{"compound": "α-C2SiTi3", "system": "(10-10) slab", "method": "ML-DFT-r2SCAN", "vacuum work function [eV]": 3.99}
{"compound": "orthorhombic Pd4U3Zn4", "space_group": "Immm, orthorhombic", "system": "(110) slab", "method": "ML-DFT-r2SCAN", "vacuum work function [eV]": 3.63}
{"compound": "BaTa3V10C10", "space_group": "P21/m", "system": "(11-1) surface", "method": "ML-DFT-r2SCAN", "vacuum work function [eV]": 3.40}
{"compound": "orthorhombic Cu2Pd3Sc", "space_group": "Cmmm, orthorhombic", "system": "(010) slab", "method": "ML-DFT-r2SCAN", "vacuum work function [eV]": 4.50}
{"compound": "Lu3Ir3O11", "space_group": "Pn-3", "system": "(100) surface", "method": "ML-DFT-r2SCAN", "vacuum work function [eV]": 4.77}
{"compound": "tetragonal Pt4Si", "space_group": "P4/nmm, tetragonal", "system": "(112) slab", "method": "ML-DFT-r2SCAN", "vacuum work function [eV]": 5.40}
{"compound": "Li6Cu", "space_group": "Cmcm", "system": "(221) surface", "method": "ML-DFT-r2SCAN", "vacuum work function [eV]": 3.04}
{"compound": "cubic AuLi2Se", "space_group": "F-43m, cubic", "system": "(110) slab", "method": "ML-r2SCAN+rVV10", "vacuum work function [eV]": 3.89}
{"compound": "tetragonal Al2PtV", "space_group": "P4/mmm, tetragonal", "system": "(110) slab", "method": "ML-DFT-r2SCAN", "vacuum work function [eV]": 4.50}
{"compound": "rhombohedral In3Ni2", "space_group": "R-3m, rhombohedral", "system": "(0001) slab", "method": "ML-DFT-r2SCAN", "vacuum work function [eV]": 4.25}
{"compound": "Pd4Pt5", "space_group": "I4/mmm", "system": "(118) surface", "method": "ML-r2SCAN+rVV10", "vacuum work function [eV]": 5.40}
{"compound": "monoclinic MgSi5", "space_group": "Cm, monoclinic", "system": "(010) slab", "method": "ML-DFT-r2SCAN", "vacuum work function [eV]": 4.45}